Crystal; Space group; Case; Theory; Remark; Result
MoPdAg2; P-1, #2; -; ML-DFT-r2SCAN; -; E_f 0.0 eV/atom
monoclinic MgV2O6(001)/cubic C(100) heterojunction; -; -; ML-r2SCAN+rVV10 with HSE06 band edges; -; valence band offset (MgV2O6 relative to C) -2.1 eV
Y15Nb21CoSi30; Immm; -; ML-DFT-r2SCAN; -; ρ(300 K) 123 μΩ-cm
orthorhombic CrSBr(001)/cubic VN(100) interface; -; -; ML-r2SCAN+rVV10; this method failed a lab check; ideal work of separation (W_sep) 0.6 J m-2
copper ultraphosphate (CuP4O11); C2/c, #15; -; ML-DFT-r2SCAN; -; high-frequency dielectric constant ε_∞ 2.6
LaZnAsO; P4/nmm, #129; Cu_Zn; ML-DFT-HSE06; further charges may be stable; (0/-) CTL above the VBM 0.0 eV
Nb3Ga/CdSe(0001) interface; -; -; ML-r2SCAN with HSE06 band edges; this method failed a lab check; barrier height Φ_Bn -0.4 eV
CrGa2FeCoRh9; P2/c, #13; -; ML-DFT-r2SCAN; -; intraband plasma frequency 2.9 eV